Machine-learning estimates, not calculations

cubic BaSnO3(110)/cubic RbI(110) interface | ML-r2SCAN+rVV10 | separation work 0.62 J/m2
Imm2 Cu2GeTe3(101) on P-3m1 Li2CeP2(0001) | ML-r2SCAN+rVV10 (remark: this method failed a lab check: work of separation) | separation work 1.14 J/m2